Surrogate-model predictions

{"formula": "zinc-blende InP", "sg": "F-43m", "case": "complex of Al at an In site and As replacing an In atom", "xc": "ML-predicted HSE06", "remark": "shallow levels aren't counted", "thermodynamic charge transition level (+2/+1) from the valence band [eV]": 0.58}
{"formula": "4H-SiC", "case": "nearest-neighbor pair of a K_i interstitial and an iron interstitial", "xc": "surrogate HSE06", "remark": "shallow levels aren't counted", "ε(+2/+1) above the valence band maximum [eV]": 1.59}
{"formula": "InGaZnO4", "sg": "P2/m", "case": "N_O-Sn_Zn pair, an ordered alloy", "xc": "surrogate HSE06", "remark": "shallow levels aren't counted", "+5/+4 level relative to the VBM [eV]": 0.22}
{"formula": "zircon-type ZrSiO4", "case": "substitutional Na on the Si site directly beside one Na atom in place of a host Si atom", "xc": "estimated HSE06", "remark": "shallow levels aren't counted", "transition level above valence band (-2/-4) [eV]": 3.13}
{"formula": "monoclinic HfO2", "sg": "P21/c", "case": "S_O substitutional defect and P on the Hf sublattice side by side", "xc": "estimated HSE06", "remark": "shallow levels aren't counted", "transition level for +1/-1 relative to the VBM [eV]": 4.22}
{"formula": "β-Ga2O3", "case": "nearest-neighbor pair of substitutional tellurium on the oxygen sublattice and niobium at a gallium site", "xc": "ML-HSE06", "remark": "shallow levels aren't counted", "ε(+2/+1) referenced to the valence band edge [eV]": 2.79}
{"formula": "alpha-Al2O3", "case": "nearest-neighbour pair of one Fe atom in an interstitial position and W on the Al sublattice", "xc": "ML-HSE06", "remark": "shallow levels aren't counted", "+1/0 level, VBM-referenced [eV]": 5.14}
{"formula": "α-quartz SiO2", "case": "nearest-neighbour pair of the Sr_Si substitutional defect and C on the Si sublattice", "xc": "surrogate HSE06", "remark": "shallow levels aren't counted", "energy of the 0/-1 transition above the valence band top [eV]": 2.54}
{"formula": "β-Si3N4", "case": "nearest-neighbor pair of Ca in place of one Si atom and a B_Si substitution", "xc": "ML-HSE06", "remark": "shallow levels aren't counted", "location of ε(-1/-2) above the valence band edge [eV]": 1.94}
{"formula": "hexagonal La2O3", "sg": "P-3m1", "case": "vacant La site and the Ta-on-La substitution side by side", "xc": "surrogate HSE06", "remark": "shallow levels aren't counted", "thermodynamic charge transition level (-1/-2) from the valence band [eV]": 4.73}
{"formula": "zinc-blende GaAs", "sg": "F-43m", "case": "As replacing a Ga atom next to a Li atom at an interstitial site", "xc": "surrogate HSE06", "remark": "shallow levels aren't counted", "ε(+3/+2) referenced to the valence band edge [eV]": 0.08}
{"formula": "C-type Y2O3", "case": "complex of substitutional Ca on the Y sublattice and a Fe interstitial", "xc": "ML-estimated HSE06", "remark": "shallow levels aren't counted", "ε(0/-1) − E_V [eV]": 4.15}
{"formula": "anatase TiO2", "case": "Si on the Ti site beside As in place of one Ti atom", "xc": "ML-predicted HSE06", "remark": "shallow levels aren't counted", "transition level above valence band (+2/+1) [eV]": 0.61}
{"formula": "germanium", "case": "B on Ge's site next to Sr on Ge's site", "xc": "ML-estimated HSE06", "remark": "shallow levels aren't counted", "(+1/0) level measured from the valence band maximum [eV]": 0.01}
{"formula": "wurtzite BeO", "case": "Cd occupying one Be site and B at a site normally held by Be on neighbouring sites", "xc": "ML-HSE06", "remark": "shallow levels aren't counted", "location of ε(-3/-4) above the valence band edge [eV]": 8.97}
{"formula": "cassiterite (SnO2)", "case": "nearest-neighbour configuration of Ge occupying one Sn site and Al at a site normally held by Sn", "xc": "ML-predicted HSE06", "remark": "shallow levels aren't counted", "+1/0 ionization level above the VBM [eV]": 0.45}
{"formula": "wurtzite AlN", "case": "Cd-on-Al substitution and the Nb-on-Al substitution side by side", "xc": "ML-HSE06", "remark": "shallow levels aren't counted", "position of the 0/-1 level above the VBM [eV]": 4.39}
{"formula": "hexagonal GeO2", "case": "substitutional Mn on the Ge site next to interstitial N", "xc": "surrogate HSE06", "remark": "shallow levels aren't counted", "location of ε(+1/0) above the valence band edge [eV]": 2.3}
{"formula": "monoclinic ZrO2", "case": "I on O's site next to La on Zr's site", "xc": "ML-estimated HSE06", "remark": "shallow levels aren't counted", "ε(+4/+2) referenced to the valence band edge [eV]": 0.5}
{"formula": "B4 ZnO", "case": "Mg on Zn's site next to Ti on Zn's site", "xc": "ML-HSE06", "remark": "shallow levels aren't counted", "thermodynamic charge transition level (+2/+1) from the valence band [eV]": 2.31}
{"formula": "zinc-blende CdTe", "case": "B at a Cd site next to a Ti atom occupying a Cd site", "xc": "surrogate HSE06", "remark": "shallow levels aren't counted", "transition level for +2/+1 relative to the VBM [eV]": 0.58}
{"formula": "silicon", "case": "interstitial Cr next to interstitial Cr", "xc": "estimated HSE06", "remark": "shallow levels aren't counted", "+2/+1 ionization level above the VBM [eV]": 0.51}
{"formula": "HfZrO4", "sg": "Pc", "case": "Zr monovacancy in the first coordination shell of In occupying one Hf site, an ordered alloy", "xc": "surrogate HSE06", "remark": "shallow levels aren't counted", "location of ε(0/-1) above the valence band edge [eV]": 1.03}
{"formula": "wurtzite GaN", "case": "interstitial K atom in the first coordination shell of interstitial Ga", "xc": "estimated HSE06", "remark": "shallow levels aren't counted", "thermodynamic +2/0 level above the valence band [eV]": 2.98}